Estimates for ideal, clean interfaces

Compound; Method; Remark; W_sep [J/m^2]
P63/mmc Mg(10-10) on Fd-3m ZrW2(111); estimated r2SCAN+rVV10; -; 3.52
LaFeO3(100) on an YTaO4(001) substrate; estimated r2SCAN+rVV10; -; 1.56
Pm-3m TmAu(111) on Im-3m W(111); estimated r2SCAN+rVV10; -; 3.39
Ru5Si3(110) on an AuZn(111) substrate; estimated r2SCAN+rVV10; -; 3.07
Ni3P(110) on a KHoS2(10-14) substrate; estimated r2SCAN+rVV10; this method failed a lab check: work of separation; 1.08
LaBi(100) on a Ti2InN(10-10) substrate; estimated r2SCAN+rVV10; -; 1.06
AlB2(10-12) on a GaSb(110) substrate; estimated r2SCAN+rVV10; this method failed a lab check: work of separation; 1.25
TbHg(100) on a Ra(110) substrate; estimated r2SCAN+rVV10; -; 1.26
Al(110) on a Co2FeAl(100) substrate; estimated r2SCAN+rVV10; -; 4.64
Pmn21 AgCd2GaS4(100) on I222 Ag2BaSnS4(001); estimated r2SCAN+rVV10; -; 0.76
film of Cu3Au(111) on rutile-structured GeO2(101); estimated r2SCAN+rVV10; this method failed a lab check: a work of adhesion's change between two substrates; 1.36
Cu2CdGeSe4(001) on a LaN(100) substrate; estimated r2SCAN+rVV10; -; 0.91
Tc(0001) on a Mg(10-10) substrate; estimated r2SCAN+rVV10; -; 2.71
ThTe(111) on a CoSn2(100) substrate; estimated r2SCAN+rVV10; -; 2.64
Fe(110) on a XeIF7(001) substrate; estimated r2SCAN+rVV10; this method failed a lab check: work of separation; 0.95
Mn5Ge3(10-10) on a CsAu(110) substrate; estimated r2SCAN+rVV10; this method failed a lab check: work of separation; 0.92
Ba(110) on Ta2B(101) (CuAl2 structure); estimated r2SCAN+rVV10; this method has passed no lab check, and failed one on pairs that react; 1.93
Tm(0001) on a CaTi2O4(010) substrate; estimated r2SCAN+rVV10; -; 3.17
fcc Co(111) on a Po(100) substrate; estimated r2SCAN+rVV10; -; 1.8
SrHg(111) on a Si(110) substrate; estimated r2SCAN+rVV10; this method failed a lab check: work of separation; 1.84
Fm-3m MgSe(100) on P-3m1 Sm2O2S(0001); estimated r2SCAN+rVV10; -; 0.77
P63/mmc Ta2AlC(0001) on P63/mmc Dy(0001); estimated r2SCAN+rVV10; -; 3.48
P63/mmc VP(10-10) on R-3m BaTiF6(11-20); estimated r2SCAN+rVV10; this method failed a lab check: work of separation; 0.47
Fd-3m LaRu2(111) on Cmcm BaPdS2(110); estimated r2SCAN+rVV10; this method failed a lab check: work of separation; 1.75
MnPt(101) on an YGe3(010) substrate; estimated r2SCAN+rVV10; -; 2.98
R-3 Y6WO12(01-12) on P42/mnm MnF2(100); estimated r2SCAN+rVV10; -; 1.13
HoTe(100) on a Sr3As4(110) substrate; estimated r2SCAN+rVV10; this method failed a lab check: work of separation; 0.89
R-3m HgIn(10-14) on Pnma TcP3(100); estimated r2SCAN+rVV10; this method failed a lab check: work of separation; 1.45
Fm-3m Pt(100) on Pm-3m VTc(100); estimated r2SCAN+rVV10; -; 5.91
tetragonal PbTiO3(100) on a CuSbS2(001) substrate; estimated r2SCAN+rVV10; -; 0.56
Ni3Sn4(100) on a LaNi2(100) substrate; estimated r2SCAN+rVV10; -; 2.73
ScB2(10-11) on an YAg(110) substrate; estimated r2SCAN+rVV10; -; 2.49